Estimates for ideal, clean interfaces

formula & theory & remark & work of separation [J/m2] \\
\hline
LuMg (100) on a LaCd (100) substrate & estimated r2SCAN+rVV10 & - & 2.07 \\
TaSi₂ (101̄1) on a CoPt (101) substrate & estimated r2SCAN+rVV10 & - & 3.88 \\
IrO₂ (110) on a Sb₂Te (0001) substrate & estimated r2SCAN+rVV10 & - & 1.29 \\
interface between Be (0001) and B-terminated ScB₂ (0001) & estimated r2SCAN+rVV10 & this method has passed no lab check, and failed one on pairs that react & 4.43 \\
Pmmn Cu3Sn(100) on P63/mmc NbSe2(0001) & estimated r2SCAN+rVV10 & - & 0.93 \\
Ho (0001) on a MgI₂ (0001) substrate & estimated r2SCAN+rVV10 & this method failed a lab check: work of separation & 0.4 \\
LaRh₂ (111) on a KAs (001) substrate & estimated r2SCAN+rVV10 & this method failed a lab check: work of separation & 1.15 \\
Ta₂N (0001) on a CaI₂ (0001) substrate & estimated r2SCAN+rVV10 & this method failed a lab check: work of separation & 0.24 \\
ZnSe (110) on a PbClF (001) substrate & estimated r2SCAN+rVV10 & - & 0.22 \\
Pnma Ni3B(010) on P63/mmc SrAgP(0001) & estimated r2SCAN+rVV10 & this method failed a lab check: work of separation & 2.55 \\
InSe (0001) (P6₃/mmc) on a MgH₂ (101) substrate & estimated r2SCAN+rVV10 & - & 0.21 \\
Fm-3m TbAs(100) on C2/m CoGe(001) & estimated r2SCAN+rVV10 & - & 2.15 \\
R-3m CuRhO2(01-12) on P-4m2 AlInAs2(100) [zincblende (110)] & estimated r2SCAN+rVV10 & - & 2 \\
CuPN₂ (101) on an OsAl₂ (001) substrate & estimated r2SCAN+rVV10 & - & 3.31 \\
Pm-3n Nb3Te(111) on R-3m TlSbTe2(0001) & estimated r2SCAN+rVV10 & this method failed a lab check: work of separation & 1.57 \\
LaZn₅ (0001) on an AlP (110) substrate & estimated r2SCAN+rVV10 & this method failed a lab check: work of separation & 1.48 \\
Ta₂N (112̄1̄) on a Co₂MnSn (110) substrate & estimated r2SCAN+rVV10 & - & 3.83 \\
Cmcm Zr3AlN(021) on Fm-3m YB12(111) & estimated r2SCAN+rVV10 & - & 5.85 \\
Ru (0001) on a Ta (100) substrate & estimated r2SCAN+rVV10 & - & 5.37 \\
Pm-3m HoTl(110) on F-43m TiPtGe(110) & estimated r2SCAN+rVV10 & this method failed a lab check: work of separation & 2.78 \\
P213 PtAl(100) on I-42m Ag2BaGeS4(001) & estimated r2SCAN+rVV10 & this method failed a lab check: work of separation & 1.13 \\
PrHg (110) on a trigonal SiO₂ (101̄0) substrate & estimated r2SCAN+rVV10 & this method failed a lab check: work of separation & 2.77 \\
RbLuO₂ (101̄4) on an AcCl₃ (101̄0) substrate & estimated r2SCAN+rVV10 & - & 0.6 \\
hexagonal NbN (101̄2) on a Cu (100) substrate & estimated r2SCAN+rVV10 & - & 3.4 \\